The numbers that follow are not calculations or measurements: all are machine-learned estimates of what the specified method would give. Some random noise has been added.

For reference, the estimated HSE06 defect-pair binding energy for the Sr-on-Ge substitution and Ta occupying one Ge site side by side in rutile GeO2 (remark: all defects neutral) is about 4.20 eV.
The short answer is that the estimated HSE06 pair stabilization energy (energy saved by combining two neutral defects into a neutral complex) for Se substituting for O next to Ba substituting for Sn in SnO2 (P42/mnm) is 1.6 eV.
In estimated HSE06, the defect binding energy (pair and separate parts all uncharged, positive means bound) associated with the nearest-neighbour configuration of substitutional Bi on the Ca site and one Te atom in place of a host F atom in CaF2 (Fm-3m) is 4.4 eV.
Evaluating the pairing energy (isolated neutral defects minus neutral pair, positive if bound) for the C_i defect as a nearest neighbour of Ta occupying one Be site in wurtzite BeO with estimated HSE06 gives 4.9 eV.
The estimated HSE06 number for the pair stabilization energy (energy saved by combining two neutral defects into a neutral complex) of N occupying one O site directly beside the B interstitial in fluorite CeO2 is 2.6 eV.
Method: estimated HSE06; property: pair binding energy; structure: one Co atom adsorbed on the sheet trapped at a vacant S site in monolayer MoS2 (remark: all defects neutral); value: about 2.4 eV.
The entry for interstitial S as a nearest neighbour of a single Na interstitial in rhombohedral LaAlO3 records the estimated HSE06 complex binding energy (sum of the two neutral formation energies minus that of the neutral pair) as 3.9 eV.
